compound  space group  case  theory  remark  result
trigonal lanthanum oxyselenide  P-3m1, trigonal  Y_La, growth conditions giving the lowest defect formation energy  ML-r2SCAN with HSE06 band edges  further charges may be stable  formation energy with Fermi level in mid gap 0.11 eV
tetragonal stannic oxide  P4₂/mnm, tetragonal  Cr_Sn  an ML model of the study of a defect (r2SCAN, against HSE06's band edges)  further charges may be stable  defect's formation energy in mid-gap, under the growth that favours it 0.78 eV
Sr3GeO4  R-3  Sr on Ge's site, in the growth that favours it most  ML-r2SCAN with HSE06 band edges  further charges may be stable  formation energy with Fermi level in mid gap 1.70 eV
orthorhombic Cd₃CaO₄  Pmn2₁, orthorhombic  Li_Ca, growth conditions giving the lowest defect formation energy  ML-r2SCAN with HSE06 band edges  further charges may be stable  formation energy with Fermi level in mid gap 1.32 eV
rhombohedral Ra₆CaZr(BO₃)₆  R-3, rhombohedral  Ge_B, growth conditions giving the lowest defect formation energy  ML-r2SCAN with HSE06 band edges  further charges may be stable  formation energy with Fermi level in mid gap 1.22 eV
rhombohedral Ca₃HgO₄  R-3, rhombohedral  Vac_O, growth conditions giving the lowest defect formation energy  ML-r2SCAN with HSE06 band edges  further charges may be stable  formation energy with Fermi level in mid gap 1.83 eV
tetragonal Ag₂BeSiS₄  I-4, tetragonal  Hᵢ  an ML model of the study of a defect (r2SCAN, against HSE06's band edges)  further charges may be stable  defect's formation energy in mid-gap, under the growth that favours it 1.98 eV
SnGe7S8  R3m  interstitial N  an ML model of the study of a defect (r2SCAN+rVV10, against HSE06's band edges)  further charges may be stable  defect's formation energy in mid-gap, under the growth that favours it 2.15 eV
monoclinic Rb₂TeS₄  C2/m, monoclinic  S_Te, growth conditions giving the lowest defect formation energy  ML-r2SCAN+rVV10 with HSE06 band edges  further charges may be stable  formation energy with Fermi level in mid gap 0.05 eV
monoclinic Cs₂Ag₂ZnAs₂  C2/m, monoclinic  Asᵢ, growth conditions giving the lowest defect formation energy  ML-r2SCAN+rVV10 with HSE06 band edges  further charges may be stable  formation energy with Fermi level in mid gap 1.41 eV
monoclinic YInO₂Se  P2₁/m, monoclinic  Hᵢ, growth conditions giving the lowest defect formation energy  ML-r2SCAN with HSE06 band edges  further charges may be stable  formation energy with Fermi level in mid gap 1.03 eV
orthorhombic Ba₅Sb₄  Cmce, orthorhombic  Se_Sb, growth conditions giving the lowest defect formation energy  ML-r2SCAN+rVV10 with HSE06 band edges  further charges may be stable  formation energy with Fermi level in mid gap 0.46 eV
Sc2Ti2O7  C2/m  interstitial Ti, in the growth that favours it most  ML-r2SCAN with HSE06 band edges  further charges may be stable  formation energy with Fermi level in mid gap -1.26 eV
tetragonal Mg₂BaZnTe₄  I-42m, tetragonal  Al_Mg, growth conditions giving the lowest defect formation energy  ML-r2SCAN+rVV10 with HSE06 band edges  further charges may be stable  formation energy with Fermi level in mid gap 0.11 eV
monoclinic Be₂Ge₂As₃P  C2, monoclinic  Zn_Ge  an ML model of the study of a defect (r2SCAN, against HSE06's band edges)  further charges may be stable  defect's formation energy in mid-gap, under the growth that favours it 0.56 eV
orthorhombic GaAlO₃  Pna2₁, orthorhombic  Sn_Ga, growth conditions giving the lowest defect formation energy  ML-r2SCAN with HSE06 band edges  further charges may be stable  formation energy with Fermi level in mid gap 0.08 eV
monoclinic LiAlSi₂O₆  C2/c, monoclinic  Co_Li, growth conditions giving the lowest defect formation energy  ML-r2SCAN with HSE06 band edges  further charges may be stable  formation energy with Fermi level in mid gap 1.09 eV
trigonal Ac₂GaBiWO₁₀  P312, trigonal  Vac_O, growth conditions giving the lowest defect formation energy  ML-r2SCAN with HSE06 band edges  further charges may be stable  formation energy with Fermi level in mid gap 0.69 eV
MgSe  Fm-3m  Nb on Mg's site, in the growth that favours it most  ML-r2SCAN with HSE06 band edges  further charges may be stable  formation energy with Fermi level in mid gap 0.67 eV
cubic SiBi₄Se₈  F-43m, cubic  Se_Si, growth conditions giving the lowest defect formation energy  ML-r2SCAN+rVV10 with HSE06 band edges  further charges may be stable  formation energy with Fermi level in mid gap 0.90 eV
tetragonal Cd₂TeS  P-4m2, tetragonal  I_Te, growth conditions giving the lowest defect formation energy  ML-r2SCAN+rVV10 with HSE06 band edges  further charges may be stable  formation energy with Fermi level in mid gap -0.23 eV
CaAl2C2  Cmce  Al on C's site, in the growth that favours it most  ML-r2SCAN with HSE06 band edges  further charges may be stable  formation energy with Fermi level in mid gap 5.04 eV
monoclinic niobia  C2/c, monoclinic  Hᵢ  an ML model of the study of a defect (r2SCAN, against HSE06's band edges, with one trapped carrier's self-interaction removed)  further charges may be stable  defect's formation energy in mid-gap, under the growth that favours it -0.60 eV
rhombohedral Lu₆UO₁₂  R-3, rhombohedral  Mg_Lu, growth conditions giving the lowest defect formation energy  ML-r2SCAN with HSE06 band edges  further charges may be stable  formation energy with Fermi level in mid gap 1.23 eV
BiAlWO6  P31c  Cl on O's site  an ML model of the study of a defect (r2SCAN, against HSE06's band edges)  further charges may be stable  defect's formation energy in mid-gap, under the growth that favours it 1.16 eV
tetragonal Ta₉VO₂₅  I-4, tetragonal  W_Ta, growth conditions giving the lowest defect formation energy  ML-r2SCAN with HSE06 band edges  further charges may be stable  formation energy with Fermi level in mid gap -0.46 eV
orthorhombic antimony(III) sulfide  Pnma, orthorhombic  Sn_Sb, growth conditions giving the lowest defect formation energy  ML-r2SCAN+rVV10 with HSE06 band edges  further charges may be stable  formation energy with Fermi level in mid gap 0.29 eV
monoclinic Ca₄Ta₂O₉  P2₁/c, monoclinic  Cl_O, growth conditions giving the lowest defect formation energy  ML-r2SCAN with HSE06 band edges  further charges may be stable  formation energy with Fermi level in mid gap 0.48 eV
monoclinic MgBe₂Se₃  Cc, monoclinic  In_Be  an ML model of the study of a defect (r2SCAN+rVV10, against HSE06's band edges)  further charges may be stable  defect's formation energy in mid-gap, under the growth that favours it 0.55 eV
monoclinic hafnium triselenide  P2₁/m, monoclinic  Pd_Se, growth conditions giving the lowest defect formation energy  ML-r2SCAN+rVV10 with HSE06 band edges  further charges may be stable  formation energy with Fermi level in mid gap 1.60 eV
orthorhombic strontium orthogermanate  Fddd, orthorhombic  Cl_O, growth conditions giving the lowest defect formation energy  ML-r2SCAN with HSE06 band edges  further charges may be stable  formation energy with Fermi level in mid gap 1.44 eV
rhombohedral CdZn₄Se₅  R3m, rhombohedral  Tb_Zn, growth conditions giving the lowest defect formation energy  ML-r2SCAN with HSE06 band edges  further charges may be stable  formation energy with Fermi level in mid gap 0.76 eV